Approximate values from a learned model for materials that may not exist:

## YTc in contact with a-Al2O3
ML-DFT-r2SCAN results
remark: a learned potential made the glass; this method failed a lab check
eWF: 3.36 eV

## Ca3Al3As5 (space group R-3c), Ca vacancy
ML-r2SCAN+rVV10 with HSE06 band edges results
remark: further charges may be stable
(-1/0) charge transition level above the VBM: 0.06 eV

## Ca10MnZnNiPt (space group Pmmm)
ML-DFT-r2SCAN results
Drude plasma energy ħΩ_p: 2.26 eV

## LaZn3P3 (10-14) (space group P63/mmc, no. 194), from the bulk band edges
ML-r2SCAN+rVV10 results
VBM depth below vacuum: 4.20 eV

## CuZn(110) on top of Ta2C(01−11)
ML-r2SCAN+rVV10 results
remark: this method failed a lab check
interfacial cleavage energy: 3.07 J m⁻²

## a-In0.8Lu0.2O1.5/4H-SiC heterojunction
ML-r2SCAN with hybrid band edges results
remark: a learned potential made the glass; this method failed a lab check
ΔEc (barrier for electrons): -1.85 eV

## La2PdIn2 (space group Immm)
ML-DFT-r2SCAN results
formation energy: -0.71 eV per atom

## melt-quenched amorphous Hf65Ni35
ML-DFT-r2SCAN results
remark: a learned potential made the glass
formation energy: -0.23 eV per atom

## CuInSiSe4 (space group I-4, no. 82)
ML-DFT-HSE06 results
electronic dielectric constant: 6.74

## Fe3Pd (space group Pm-3m), (111) surface
ML-DFT-r2SCAN results
surface energy σ: 1.94 J m⁻²

## 2L-MoCl4O12
ML-r2SCAN+rVV10 results
remark: this method failed a lab check
reversible work of separation per unit interface area: 0.245 J m⁻²

## Ac2HfS5 (space group Pnma), (001) surface, from the bulk band edges
ML-DFT-HSE06 results
VBM depth below vacuum: 6.06 eV